Estimated by a model fitted to DFT

Pm-3m NdCd(100)/P2/c NiWO4(120) junction | ML-estimated r2SCAN+rVV10 (remark: this method failed a lab check: work of separation) | work of interfacial separation: 3.27 J/m²